Estimated by a model fitted to DFT

formula  space group  system  method  remark  result
ceria (CeO2)  -  Be-for-Ce substitution complexed with a Ba-for-Ce substitution  ML-HSE06  -  E_bind (positive means attraction) for Ba_Ce′ + Be_Ce^× → (Ba_Ce-Be_Ce)′ 1.49 eV
polar orthorhombic HfO2  Pca21  O-site vacancy complexed with an O antisite on the Hf site  ML-estimated HSE06  -  E_bind (positive means attraction) for O_Hf′′′′′ + V_O′′ → (O_Hf-V_O)′′′′′′′ 1.1 eV
4H-SiC  -  Co interstitial complexed with a F-for-C substitution  estimated HSE06  -  E_bind (positive means attraction) for F_C^•• + Co_i^• → (F_C-Co_i)^••• -0.17 eV
zircon-type ZrSiO4  -  Zr-site vacancy complexed with a Mo-for-Si substitution  ML-HSE06  shallow levels aren't counted  ε(+/2+) − E_v 0.83 eV
alpha-SnO  P4/nmm  Mo on Sn's site next to Mo on Sn's site  ML-HSE06  -  E_bind (positive means attraction) for E_F at midgap 0.11 eV
cubic B1 N1  F-43m  Sc-for-B substitution complexed with a Mo-for-B substitution  ML-HSE06  -  E_bind (positive means attraction) for Mo_B^••• + Sc_B^× → (Mo_B-Sc_B)^••• 0.26 eV
zinc blende SiGe  -  vanadium-for-Si substitution complexed with an Au-for-Ge substitution, alloy with ordered site occupancy  estimated HSE06  -  E_bind (positive means attraction) for E_F at midgap 0.94 eV
tetragonal ZrO2  -  vacancy-mediated Fe diffusion on the Zr sublattice, neutral  ML-r²SCAN  -  migration barrier 3.1 eV
wurtzite AlN  P63mc  In-for-Al substitution complexed with a Hf-for-Al substitution  estimated HSE06  shallow levels aren't counted  ε(-/0) − E_v 5.14 eV
anatase (TiO2)  -  Hf-for-Ti substitution complexed with a Fe-for-Ti substitution  ML-estimated HSE06  shallow levels aren't counted  E_c − ε(2-/-) 0.14 eV
zinc blende CdTe  F-43m  I-for-Te substitution complexed with a Br-for-Te substitution  ML-estimated HSE06  -  E_bind (positive means attraction) for Br_Te^• + I_Te^• → (Br_Te-I_Te)^•• -0.18 eV
diamond cubic Si  -  interstitial Si complexed with substitutional Y  ML-HSE06  shallow levels aren't counted  ε(+/3+) − E_v 0.19 eV
alpha-quartz SiO2  P3221  K interstitial complexed with an O-site vacancy  surrogate HSE06  -  E_bind (positive means attraction) for V_O^× + K_i^• → (V_O-K_i)^• 0.15 eV
theta-Al2O3  -  Sc-for-Al substitution complexed with a C-for-O substitution  ML-HSE06  -  E_bind (positive means attraction) for neutral pair from neutral constituents -0.11 eV
wurtzite GaN  -  interstitial N complexed with a Lu-for-Ga substitution  ML-HSE06  shallow levels aren't counted  ε(2+/3+) − E_v 0.04 eV
HfZrO4  Pc  La on Zr's site next to Sc on Hf's site, an ordered alloy  ML-predicted HSE06  -  E_bind (positive means attraction) for La_Zr^• + Sc_Hf^• → (La_Zr-Sc_Hf)^•• 1.06 eV